Neural-network predictions for real and hypothetical materials (not calculations)

We ran ML-DFT (r2SCAN) on the (001) surface of Hf2ZrN2 (space group Immm) and found that its work function is 2.84 eV.